Estimated by a model fitted to DFT

Calculations on Pm-3m YAg(100) on P6/mmm TaB2(10-11) with ML-predicted r²SCAN+rVV10 yield a work of separation of 3.11 J/m².

With ML-predicted r²SCAN+rVV10, we obtain for bcc Mo (100) on an orthorhombic Cu$_{2}$SnTe$_{3}$ (010) substrate a work of separation of 2.74 J/m².